Machine-learning estimates, not calculations

{"formula": "m-HfO2", "case": "H_i–Li_i pair", "xc": "estimated HSE06", "association energy (positive means attraction) for H_i⁻ + Li_i⁺ → (H_i–Li_i)⁰ [eV]": 0.6}